## rhombohedral Tm5Lu3O12 [R-3, No. 148], Li_{i} defect, at the chemical potential limit most favorable to the defect
ML-r²SCAN with HSE06 band edges results
remark: further charges may be stable
defect formation energy at mid-gap: -0.9 eV

## amorphous Ta0.76Ti0.18Zr0.06 alloy
ML-DFT-r2SCAN results
remark: a learned potential made the glass; the modulus is about 15% above a fully relaxed glass's
Young modulus: 116 GPa

## SrHf0.75Ti0.25O3/Ba0.5Sr0.5ZrO3 heterostructure on a (001) Sr0.5Ca0.5HfO3 substrate
an ML model of a dielectric-dependent hybrid+SOC results
remark: this method failed a lab check
VBO (SrHf0.75Ti0.25O3 − Ba0.5Sr0.5ZrO3): 0.2 eV

## orthorhombic K2PbO3 [Pnma, No. 62]
ML-DFT-r2SCAN results
bulk modulus B_0: 44 GPa

## tetragonal Sr4ScCrO8 [I4/mmm, No. 139]
ML-DFT-r2SCAN results
remark: without LO-TO splitting
ω_max(Γ): 736 cm^-1

## V2O5(001)/CaIn2P2(0001)
ML-r²SCAN+rVV10 with HSE06 band edges results
VBO (V2O5 − CaIn2P2): -2.3 eV

## tetragonal NaInTe2 [I4/mcm, No. 140]
ML-r²SCAN+rVV10 results
static k value: 19

## orthorhombic Y4ZnIn3 [Pmm2, No. 25]
ML-DFT-r2SCAN results
free-carrier plasma frequency: 3.0 eV

## amorphous Al0.57Cu0.43 alloy
ML-DFT-r2SCAN results
remark: a learned potential made the glass
energy of formation: -0.1 eV atom⁻¹

## triclinic HfVCoMo [P1, No. 1]
ML-DFT-r2SCAN results
enthalpy of formation: -0.1 eV atom⁻¹

## 1L-BiOI supported on NbSe2
ML-r²SCAN+rVV10 results
unrelaxed work of separation W_sep: 0.2 J m-2

## 1L-HfSe2 supported on Sn(101)
ML-r²SCAN+rVV10 results
unrelaxed work of separation W_sep: 0.4 J m-2

## AlVO4 [Pbcn], O vacancy
ML-DD-RSH-CAM results
remark: further charges may be stable
(+1/0) donor level above the valence band: 4.1 eV

## triclinic Y2Po2Te3Se4 [P1, No. 1]
ML-DFT-r2SCAN results
high-frequency dielectric constant ε_∞: 14

## orthorhombic CeSm2Cu6Ni6(111) [Cmcm, No. 63]
ML-DFT-r2SCAN results
specific surface energy: 1.6 J m-2

## Ba4In2Te2Se5 [P4/mbm], at 300 K
ML-r²SCAN+rVV10 results
lattice thermal conductivity κ_pure of isotopically pure material: 1.1 W m-1 K-1